ML estimates for possibly hypothetical materials

Task: estimate the ML-r2SCAN+U+rVV10 result for Cl3KRh (space group C2/c).
Answer: pressure coefficient of the band gap dE_g/dP -40 meV/GPa

Q: What does ML-r2SCAN meta-GGA give for AsInSeZn (space group Fmmm)?
A: The pressure coefficient of the band gap dE_g/dP is 70 meV/GPa.

Q: What does ML-r2SCAN+rVV10 give for NiO8Pd3 (space group R-3m)?
A: The pressure coefficient of the band gap dE_g/dP is -18 meV/GPa.

Task: estimate the ML-r2SCAN+U result for Ba8Co5O17Te2Zn (space group P-3).
Answer: pressure coefficient of the band gap dE_g/dP 6 meV/GPa

Q: What does ML-r2SCAN+rVV10 give for Ga2La3Mg4S16Y3 (space group R-3m)?
A: The pressure coefficient of the band gap dE_g/dP is -5 meV/GPa.

Task: estimate the ML-r2SCAN+U result for dibarium germanate (space group I4/mmm).
Answer: pressure coefficient of the band gap dE_g/dP 60 meV/GPa

Task: estimate the ML-r2SCAN meta-GGA result for B2CaP4Sr2 (space group C2/m).
Answer: pressure coefficient of the band gap dE_g/dP -44 meV/GPa

Q: What does ML-r2SCAN+U give for CrF6In3 (space group P4/mnc)?
A: The pressure coefficient of the band gap dE_g/dP is -160 meV/GPa.

Task: estimate the ML-r2SCAN meta-GGA result for CoIMg (space group P42/mmc).
Answer: pressure coefficient of the band gap dE_g/dP 1 meV/GPa

Q: What does ML-r2SCAN meta-GGA give for Ni4O9V2 (space group P21)?
A: The pressure coefficient of the band gap dE_g/dP is -12 meV/GPa.

Task: estimate the ML-r2SCAN+rVV10 result for Ba4GeSe4Te4Zr (space group P-1).
Answer: pressure coefficient of the band gap dE_g/dP -60 meV/GPa

Task: estimate the ML-r2SCAN meta-GGA result for AlCa2O6Pa (space group P21/c).
Answer: pressure coefficient of the band gap dE_g/dP 12 meV/GPa

Task: estimate the ML-r2SCAN+U result for CrHfN3S12Sr (space group R3c).
Answer: pressure coefficient of the band gap dE_g/dP -43 meV/GPa

Q: What does ML-r2SCAN meta-GGA give for Al3H12O15S5ScSi4 (space group P21/c)?
A: The pressure coefficient of the band gap dE_g/dP is 18 meV/GPa.

Q: What does ML-r2SCAN+U give for FeO6SeV (space group C2/c)?
A: The pressure coefficient of the band gap dE_g/dP is 2 meV/GPa.

Task: estimate the ML-r2SCAN+rVV10 result for CCa2ClLi2N3 (space group C2).
Answer: pressure coefficient of the band gap dE_g/dP 44 meV/GPa

Q: What does ML-r2SCAN+U give for BiCrO12Sb2ScTa (space group P-31c)?
A: The pressure coefficient of the band gap dE_g/dP is -2 meV/GPa.

Task: estimate the ML-r2SCAN+rVV10 result for Na2P2S6 (space group Immm).
Answer: pressure coefficient of the band gap dE_g/dP -65 meV/GPa

Q: What does ML-r2SCAN meta-GGA give for Ca3Th2Cr3Cu3S14 (space group P21/m)?
A: The pressure coefficient of the band gap dE_g/dP is -2 meV/GPa.

Task: estimate the ML-r2SCAN+U result for Ni2O7Y2 (space group Fd-3m).
Answer: pressure coefficient of the band gap dE_g/dP 12 meV/GPa

Q: What does ML-r2SCAN+U give for Ag6CuF14Mo2 (space group P21)?
A: The pressure coefficient of the band gap dE_g/dP is -9 meV/GPa.

Q: What does ML-r2SCAN+U give for Ca2SbAlTe6 (space group C2/m)?
A: The pressure coefficient of the band gap dE_g/dP is -2 meV/GPa.

Task: estimate the ML-r2SCAN meta-GGA result for sodium orthostannate (space group P-421c).
Answer: pressure coefficient of the band gap dE_g/dP 32 meV/GPa

Q: What does ML-r2SCAN+U give for Ca2CuFe3O8 (space group C2)?
A: The pressure coefficient of the band gap dE_g/dP is -2 meV/GPa.